Predictions of a model fitted to DFT for materials that may not exist (not simulated directly):

[ML-r2SCAN on a learned potential's paths] Sr3CaZrTi3O12 in P1, O vacancy hopping, ion charge: -2, path: the easiest: activation energy for migration = 0.58 eV
[ML-r²SCAN] ScSb3SO9 in Pmn21: optical dielectric constant = 4.16
[ML-r²SCAN] Sr2CuRhO5 in Cmc21 (remark: without LO-TO splitting): highest optical phonon frequency at Γ = 625 cm^-1
[an ML model of the study of adsorption in HSE06+D4 (starting from r2SCAN's structures)] Ti4Pd20AgOs11In4 in P2, (001) surface plane: HSE06-D4 adsorption energy of OH = 0.47 eV
[ML-r²SCAN] La3MgPd3 in Imm2: ωp = 2.73 eV
[ML-r²SCAN] NdGa7As8 in F-43m, neutral missing Ga atom, Ga-rich: defect formation enthalpy ΔHf = 2.79 eV
[ML-r2SCAN+rVV10] amorphous Si0.96Al0.04O0.99N0.66 (remark: a learned potential made the glass): gravimetric density = 2.65 g/cm³
[ML-HSE] NaInTeS in R3: estimated band gap = 2.48 eV
[ML-r2SCAN+rVV10] IrZn2Sb in C2/m, (100) surface plane: workfunction = 4.48 eV
[ML-r2SCAN with HSE06's shift] amorphous Nb86Na14 oxide (remark: a learned potential made the glass; this method failed a lab check): estimated Eg (Tauc) = 4.16 eV
[ML-r2SCAN+U] ZnMnFe4O8 in R3m: modulus of rigidity (G) = 67 GPa
[ML-r2SCAN+rVV10 with HSE06 band edges] P63/mmc Ti3Al(0001) on Amm2 BaTiO3(100) (remark: this method failed a lab check): Schottky barrier height for electrons = 0.24 eV
[ML-r2SCAN+U] Ba2CuNbO6 in Fm-3m: CBM effective mass = 3.1 m_0
[ML-r2SCAN+rVV10 with HSE06 band edges] Fm-3m ScN(100) on P63/mmc NiSe2(0001): valence band step from the substrate to the film = 0.30 eV
[ML-r²SCAN] Te in Ni at 750 K: grain boundary segregation free energy = -0.92 eV
[ML-r²SCAN] Y3Ag3TeS8 in R-3m: B0 = 58 GPa
[ML-r²SCAN] BaCa4Al3InCo2N8 in Cc: CBM effective mass = 2.63 m_0
[ML-r2SCAN+rVV10] monolayer SnSe on Ni(100): unrelaxed W_sep = 2.90 J/m2
[ML-r²SCAN] Fe66Zr7B27 glass (remark: a learned potential made the glass): gravimetric density = 7.13 g/cm³
[ML-r2SCAN+rVV10] (B6H4Se2)(B6I2F4) in P-1: CBM effective mass = 1.39 m_0
[ML-r²SCAN] MnFe3Co4 in P-6m2, (0001) surface plane: workfunction = 4.76 eV
[ML-r2SCAN with HSE06 band edges] LuMo(PO4)3 in R3c, Lu vacancy, in the growth that favours it most (remark: further charges may be stable): defect formation energy E^f for a mid-gap Fermi level = 5.11 eV
[ML-r²SCAN] SrZnF6 in P-1: E_form = -2.54 eV per atom
[ML-r²SCAN] Mg2N in P4/mmm: estimated band gap = 0.00 eV